Rough figures, taken from calculations and perturbed at random

{"compound": "rutile TiO2", "system": "Ga-on-Ti substitution next to a Ga-on-Ti substitution (Ga_Ti–Ga_Ti)", "method": "approximate HSE06", "remark": "sensitive to the host's soft mode; Ga_Ti–Ga_Ti can rearrange into a lower defect", "complex binding energy for neutral defects (positive = bound) [eV]": 0.15}
{"compound": "AlAs", "space_group": "No. 216", "system": "H diffusing interstitially, zinc-blende, charge state -1", "method": "approximate r²SCAN", "3D migration energy barrier Em [eV]": 1.37}
{"compound": "C", "space_group": "Fd-3m", "system": "N on C's site next to O on C's site", "method": "approximate HSE06", "complex binding energy for (N_C-O_C) (q = 0) formed from N_C (q = 0) + O_C (q = 0) (positive = bound) [eV]": 4.35}
{"compound": "SiO2", "space_group": "P3221", "system": "Cu migration by the interstitial mechanism, α-quartz, charge +1", "method": "approximate HSE06", "Em along [0 0 1] [eV]": 0.54}
{"compound": "2H-WSe2", "system": "selenium divacancy (V_Se–V_Se)", "method": "approximate HSE06", "remark": "at or just beyond a band edge in HSE06", "(2-/-) thermodynamic transition level above the valence band edge [eV]": 1.09}
{"compound": "HfZrO4", "space_group": "Pc", "system": "F on O's site next to Y on Hf's site, an ordered alloy", "method": "approximate HSE06", "(2-/0) thermodynamic transition level above the valence band edge [eV]": 5.08}
{"compound": "BAs", "space_group": "No. 216", "system": "Br diffusing interstitially, zinc-blende, charge state -1", "method": "approximate HSE06", "3D migration energy barrier Em [eV]": 1.62}
{"compound": "Al2O3", "space_group": "No. 12", "system": "Cl diffusing interstitially, θ-phase, charge state +1", "method": "approximate r²SCAN", "Em along [0 1 0] [eV]": 0.26}
{"compound": "hafnon (HfSiO4)", "system": "H interstitial next to a H interstitial (H_i–H_i)", "method": "approximate HSE06", "complex binding energy for (H_i-H_i) (q = 0) formed from H_i (q = -1) + H_i (q = +1) (positive = bound) [eV]": 1.22}
{"compound": "ZnGaInO4", "space_group": "No. 10", "system": "F interstitial next to a H interstitial (F_i–H_i), an ordered alloy", "method": "approximate HSE06", "remark": "F_i can rearrange into a lower defect", "complex binding energy for neutral defects (positive = bound) [eV]": 3.26}
{"compound": "polar orthorhombic HfO2", "space_group": "No. 29", "system": "H interstitial next to an O self-interstitial (H_i–O_i)", "method": "approximate HSE06", "complex binding energy for EF at the CBM (positive = bound) [eV]": 0.72}
{"compound": "AlN", "space_group": "No. 186", "system": "Zn diffusing interstitially, wurtzite, charge state 0", "method": "approximate r²SCAN", "migration energy in the (0 0 1) plane [eV]": 0.12}
{"compound": "3C-SiC", "space_group": "F-43m", "system": "P on Si's site next to interstitial H", "method": "approximate HSE06", "(0/2+) thermodynamic transition level above the valence band edge [eV]": 1.07}
{"compound": "zinc-blende InP", "space_group": "No. 216", "system": "C-on-P substitution next to a C-on-P substitution (C_P–C_P)", "method": "approximate HSE06", "complex binding energy for (C_P-C_P) (q = +2) formed from C_P (q = -1) + C_P (q = -1) + 4 h⁺ (positive = bound) [eV]": 2.69}
{"compound": "CaF2", "space_group": "No. 225", "system": "La-on-Ca substitution next to a La-on-Ca substitution (La_Ca–La_Ca)", "method": "approximate HSE06", "remark": "the host may rearrange around La_Ca–La_Ca(-1); the host may rearrange around La_Ca(-1)", "complex binding energy for (La_Ca-La_Ca) (q = -1) formed from La_Ca (q = -1) + La_Ca (q = 0) (positive = bound) [eV]": 0.91}
{"compound": "MgO", "space_group": "Fm-3m", "system": "B on Mg's site next to Li on Mg's site", "method": "approximate HSE06", "(0/+) thermodynamic transition level above the valence band edge [eV]": 0.1}
{"compound": "zinc-blende ZnSe", "space_group": "F-43m", "system": "Al on Zn's site next to N on Se's site", "method": "approximate HSE06", "complex binding energy for EF at the CBM (positive = bound) [eV]": 0.85}
{"compound": "GeO2", "space_group": "P42/mnm", "system": "Co migration by the interstitial mechanism, rutile, charge +2, unpaired electrons: 1", "method": "approximate r²SCAN", "remark": "By the program's test, r2SCAN's top is a crossing of two electronic states, and not a smooth saddle; If the spin changes on the way, to 3 unpaired electrons, the barrier in r2SCAN could be as low as 0.66 eV; If the spin changes on the way, to 3 unpaired electrons, the barrier in HSE06 could be as low as 0.41 eV", "Em along [0 0 1] [eV]": 1.32}
{"compound": "zincite (ZnO)", "system": "N-on-O substitution next to a H interstitial (N_O–H_i)", "method": "approximate HSE06", "complex binding energy for (N_O-H_i) (q = 0) formed from N_O (q = -1) + H_i (q = +1) (positive = bound) [eV]": 1.42}
{"compound": "BN", "space_group": "No. 216", "system": "Br diffusing interstitially, zinc-blende, charge state +1", "method": "approximate r²SCAN", "3D migration energy barrier Em [eV]": 5.69}
{"compound": "GaSb", "space_group": "No. 216", "system": "La diffusing interstitially, zinc-blende, charge state +3", "method": "approximate HSE06", "3D migration energy barrier Em [eV]": 1.98}
{"compound": "beta-Ga2O3", "space_group": "C2/m", "system": "Sn on Ga's site next to a vacancy of Ga", "method": "approximate HSE06", "remark": "Sn_Ga–v_Ga can rearrange into a lower defect; v_Ga can rearrange into a lower defect", "complex binding energy for neutral defects (positive = bound) [eV]": 3.45}
{"compound": "hexagonal La2O3", "system": "N-on-O substitution next to a N-on-O substitution (N_O–N_O)", "method": "approximate HSE06", "remark": "a level of N_O–N_O may be missing", "complex binding energy for neutral defects (positive = bound) [eV]": 0.77}
{"compound": "CdTe", "space_group": "No. 216", "system": "diffusion of the Ti_Cd-V_Cd complex, zinc-blende, charge state 0", "method": "approximate r²SCAN", "3D migration energy barrier Em [eV]": 1.67}